Estimates only: a machine-learned model predicted what each named method would give, and no value below is a calculation or measurement. Some random noise has been added.

The table lists the surrogate r2SCAN segregation energy (dopant energy at the best interface site minus that inside the semiconductor) for the Ga_Ge substitutional defect placed at the TiIr-on-Ge(001) interface (remark: an idealized interface) as -0.5 eV.
At the surrogate r2SCAN level, the segregation energy for one vanadium atom in an interstitial position at the junction of Nb3Ge and Ge(110) (remark: an idealized interface) is about -3.6 eV.
Surrogate HSE06 puts the pairing energy (isolated neutral defects minus neutral pair, positive if bound) for a single Re atom replacing Si and a single Mn atom replacing Si in adjacent positions in the SiGe, ordered as zinc blende (the real alloy is random) lattice at 0.9 eV.
We report the surrogate HSE06 binding energy (separated minus paired, all defects neutral) for an interstitial Co atom with Bi on the Cd sublattice as its nearest neighbour in zinc-blende CdTe as about 1.8 eV.
Going by surrogate HSE06, the pair binding strength (energy by which the neutral pair lies below its separate neutral constituents) for a single C atom replacing O paired with the Ba_Sc substitutional defect at nearest-neighbour distance in Sc2O3 (Ia-3) should be about 1.55 eV.
